1. AlSn3N5 (aluminum tin nitride) (#162), (2-1-12) face: ML-r2SCAN ionization potential 5.2 eV